Learned estimates of DFT results for known or invented materials (not calculations)

Formula, Symmetry, Theory, Phonon-limited resistivity at 300 K [μΩ cm]
DyPtZr, "Pnma, no. 62", ML-DFT (r2SCAN), 79
AlPt5Sn, "P4/mmm, no. 123", ML-DFT (r2SCAN), 18.2
GaMoSc2Sr, "Immm, no. 71", ML-DFT (r2SCAN), 53
IrPSc2, "Fm-3m, no. 225", ML-DFT (r2SCAN), 34.8
Al4Ba6CIr2N, "Imm2, no. 44", ML-DFT (r2SCAN), 102
Gd2H2KSe2, "P63/mmc, no. 194", ML-DFT (r2SCAN), 64
Al4MnNb, "Fd-3m, no. 227", ML-DFT (r2SCAN), 67
Ba2Ge5Zn3, "Ibam, no. 72", ML-DFT (PBEsol), 30.1
Ni3AuH, Pm-3m, ML-DFT (r2SCAN), 9.8
CaGa2Pd4, "P42/mnm, no. 136", ML-DFT (r2SCAN), 15.0
TcRu3, P63/mmc, ML-DFT (r2SCAN), 13.7
Rh5V4Y2, "Fmmm, no. 69", ML-DFT (r2SCAN), 94
Ca6InN21Ta6Ti6, "Cmmm, no. 65", ML-DFT (PBEsol), 54
Ba2Ge6Pd3W3, "P-1, no. 2", ML-DFT (r2SCAN), 115
Bi2InPd9, "Amm2, no. 38", ML-DFT (r2SCAN), 27.8
Au2RuTa2Ti3, "P-31m, no. 162", ML-DFT (r2SCAN), 45.0
Ge2Mn, "Pmmm, no. 47", ML-DFT (r2SCAN), 52
GdNZr, "R3, no. 146", ML-DFT (PBEsol), 66
Au2In3Li4, "F-43m, no. 216", ML-DFT (r2SCAN), 12.0
Co5In2Pd7Tm4, "R3m, no. 160", ML-DFT (r2SCAN), 44.6
Au2BV, "Cmcm, no. 63", ML-DFT (PBEsol), 30.1
AuHf2La2Zn3, "C2, no. 5", ML-DFT (r2SCAN), 117
AlFe4Ir3, "P63/mmc, no. 194", ML-DFT (r2SCAN), 42.3
Al3Mo5, "P63/mcm, no. 193", ML-DFT (r2SCAN), 79
La2NSb, "P63/mmc, no. 194", ML-DFT (r2SCAN), 92
Ga3SeZr2, "P4mm, no. 99", ML-DFT (r2SCAN), 24.8
Al4Co8Ni, "I4/m, no. 87", ML-DFT (PBEsol), 13.5
N9RbTa11, "Pca21, no. 29", ML-DFT (r2SCAN), 58
LaYB3Ru3Rh9, P63/mmc, ML-PBEsol+SOC, 58
GaW7, P4/mmm, ML-PBEsol+SOC, 16.6
HgPd3Te4, "P-3m1, no. 164", ML-DFT (r2SCAN), 50
CoGa12U4, "Im-3m, no. 229", ML-DFT (PBEsol), 59